ML-HSE06 hybrid DFT gives BiLi3S3 (space group P212121) an electronic permittivity of 5.07.
ML-r2SCAN meta-GGA predicts that the (11-20) surface of Ti8C3N5 (space group R-3m) has a work function of 3.26 eV.